| Crystal | Functional | Remark | Average CN |
|---|---|---|---|
| amorphous Si$_{35}$H$_{65}$ (1.778 g/cm3) | ML-r²SCAN+rVV10 | a learned potential made the glass; the potential biases the coordination | 4 |
| amorphous Ge$_{25}$Zn$_{20}$Te$_{40}$Se$_{15}$ | ML-r²SCAN+rVV10 | a learned potential made the glass | 3 |
| amorphous La$_{24}$Se$_{46}$S$_{30}$ | ML-r²SCAN+rVV10 | a learned potential made the glass | 4 |
| amorphous As$_{12}$Ti$_{9}$Sb$_{7}$Se$_{72}$ | ML-r²SCAN+rVV10 | a learned potential made the glass | 3 |
| amorphous Zr$_{81}$H$_{19}$ (1.896 g/cm3) | ML-r²SCAN+rVV10 | a learned potential made the glass; the potential biases the coordination | 9 |
| amorphous Sc59C41 at 2.778 g/cm³ | ML-r²SCAN+rVV10 | a learned potential made the glass; the potential biases the coordination | 6 |
| amorphous Mo$_{79}$Ga$_{21}$ | ML-r2SCAN | a learned potential made the glass | 13 |
| amorphous Te$_{38}$Ge$_{21}$S$_{41}$ | ML-r²SCAN+rVV10 | a learned potential made the glass | 2 |
| amorphous Fe$_{87}$P$_{8}$Hf$_{5}$ | ML-r2SCAN | a learned potential made the glass | 13 |
| amorphous Mg$_{67}$B$_{31}$H$_{2}$ (2.071 g/cm3) | ML-r²SCAN+rVV10 | a learned potential made the glass; the potential biases the coordination | 8 |
| amorphous Sb25Bi17Te49Se9 | ML-r²SCAN+rVV10 | a learned potential made the glass | 3 |
| amorphous In74N20H6 at 2.418 g/cm³ | ML-r²SCAN+rVV10 | a learned potential made the glass; the potential biases the coordination | 4 |
| amorphous Fe48P24Cu20B8 | ML-r2SCAN | a learned potential made the glass | 11 |
| amorphous As34Ge27Te27Ga12 | ML-r²SCAN+rVV10 | a learned potential made the glass | 3 |
| amorphous Ge$_{14}$Te$_{79}$P$_{7}$ | ML-r²SCAN+rVV10 | a learned potential made the glass | 2 |
| amorphous Mg$_{90}$C$_{8}$N$_{2}$ (2.448 g/cm3) | ML-r²SCAN+rVV10 | a learned potential made the glass; the potential biases the coordination | 8 |